Learned estimates of DFT results (not simulated directly)

With ML-r2SCAN+rVV10, we obtain for a Ru (0001)/HfGeO4 (001) stack (remark: this method failed a lab check) an adhesion work (no more than twice the surface energy of the metal) of 1.7 J/m2. Calculations on a Bi (0001)/BaF2 (110) stack with ML-r2SCAN+rVV10 (remark: this method failed a lab check) yield an adhesion work (no more than twice the surface energy of the metal) of 0.21 J/m2. With ML-r2SCAN+rVV10, we obtain for an Ag (111)/CaTiO3 (100) stack (remark: this method failed a lab check) an adhesion work (no more than twice the surface energy of the metal) of 0.7 J/m2. Calculations on an Au (111)/Sc-terminated ScB2 (0001) stack with ML-r2SCAN+rVV10 (remark: this method failed a lab check) yield an adhesion work (no more than twice the surface energy of the metal) of 2.6 J/m2.